ML-r2SCAN predicts that Ga6NiCe (P-31m) has a 550 nm reflectance of 58.0 %.